Machine-learning estimates, not calculations

- monoclinic HfO2 [P21/c], complex of an In dopant on a Hf site and interstitial Cr (In_{Hf}–Cr_{i}): ML-predicted HSE06 E_bind (In_{Hf}[−1] + Cr_{i}[+2] -> (In_{Hf}-Cr_{i})[+1], positive means attraction) 0.83 eV
- periclase (MgO), complex of an Ag dopant on a Mg site and a La dopant on a Mg site (Ag_{Mg}–La_{Mg}): ML-predicted HSE06 E_bind (Fermi energy at the valence band edge, positive means attraction) -0.23 eV
- 4H-CSi, complex of a Cl dopant on a C site and a F dopant on a C site (Cl_{C}–F_{C}): ML-predicted HSE06 E_bind (neutral defects, positive means attraction) 1.91 eV
- bixbyite In2O3 [Ia-3], Be on In's site next to Y on In's site: ML-HSE06 E_bind (neutral defects, positive means attraction) 0.28 eV